Formula & Method & Interface energy [J/m²] \\
\hline
VIr/Si(001) metal-semiconductor junction & ML-r²SCAN & 0.46 \\
RuZn3/InAs(001) metal-semiconductor junction & ML-r²SCAN & 0.81 \\
Tl/AlGaAs2(110) metal-semiconductor junction & ML-r²SCAN & 0.72 \\
PtAl2/N-terminated diamond(001) metal-semiconductor junction & ML-r²SCAN & 2.49 \\
Ru/CdTe(110) metal-semiconductor junction & ML-r²SCAN & 1.66 \\
FeGe/InAlAs2(110) metal-semiconductor junction & ML-r²SCAN & 1.53 \\
TiNi3/ZnTe(110) metal-semiconductor junction & ML-r²SCAN & 1.34 \\
LaGa2/GaN(000-1) metal-semiconductor junction & ML-r²SCAN & 1.12 \\